Surrogate-model predictions

m-ZrO2, substitutional germanium on the zirconium sublattice paired with an extra, interstitial nitrogen atom / ML-HSE06 (remark: shallow levels aren't counted) / ε(+3/+2) − E_V 1.36 eV
rutile SnO2 [P42/mnm], complex of magnesium at a tin site and titanium substituting for tin / ML-estimated HSE06 (remark: shallow levels aren't counted) / ε(+1/0) above the valence band maximum 0.48 eV
β-Ga2O3, boron in place of one gallium atom next to nitrogen on the oxygen site / ML-estimated HSE06 (remark: shallow levels aren't counted) / +4/+3 level, VBM-referenced 0.93 eV
m-HfO2, complex of a nitrogen atom occupying an oxygen site and a N_i interstitial / ML-HSE06 (remark: shallow levels aren't counted) / +1/0 charge-state transition energy above the VBM 2.42 eV
h-BN [P63/mmc], As_N-Mg_B complex / ML-HSE06 (remark: shallow levels aren't counted) / E(0/-1) − E_VBM 3.5 eV
4H-SiC, one Fe atom in an interstitial position directly beside a single Pd atom replacing Si / ML-HSE06 (remark: shallow levels aren't counted) / 0/-1 level relative to the VBM 2.2 eV
θ-Al2O3, Be_Al-Y_Al pair / ML-HSE06 (remark: shallow levels aren't counted) / +1/0 ionization level above the VBM 0.62 eV
InGaZnO4 [P2/m], Fe on the Ga sublattice paired with a single Re atom replacing Zn at nearest-neighbour distance, an ordered alloy / ML-estimated HSE06 (remark: shallow levels aren't counted) / energy of the +1/0 transition above the valence band top 2.84 eV
low quartz (SiO2), Ge_Si-Cu_i complex / ML-HSE06 (remark: shallow levels aren't counted) / +2/+1 charge-state transition energy above the VBM 1.32 eV
bixbyite Sc2O3, nearest-neighbor pair of a Br_O substitution and Be substituting for Sc / ML-estimated HSE06 (remark: shallow levels aren't counted) / transition level above valence band (0/-2) 5.43 eV
wurtzite AlN, Ti on the Al site paired with a K interstitial / ML-estimated HSE06 (remark: shallow levels aren't counted) / transition level for +2/+1 relative to the VBM 2.86 eV
cubic diamond (C), N_C-Si_C pair / ML-HSE06 (remark: shallow levels aren't counted) / +1/0 level, VBM-referenced 3.58 eV
wurtzite GaN [P63mc], Cd on Ga's site next to interstitial C / ML-HSE06 (remark: shallow levels aren't counted) / thermodynamic charge transition level (0/-1) from the valence band 2.47 eV
Hf0.5Zr0.5O2 in hafnia's polar orthorhombic form, with Hf and Zr in alternate (001) planes, nearest-neighbor pair of an extra, interstitial N atom and substitutional F on the O sublattice / ML-predicted HSE06 (remark: shallow levels aren't counted) / 0/-1 thermodynamic level (from VBM) 5.03 eV
zinc-blende GaAs, Ga on As's site next to Sc on Ga's site / surrogate HSE06 (remark: shallow levels aren't counted) / position of the 0/-1 level above the VBM 0.58 eV
bixbyite In2O3, complex of an extra, interstitial Co atom and a Ni interstitial / ML-estimated HSE06 (remark: shallow levels aren't counted) / transition level above valence band (+4/+3) 1.26 eV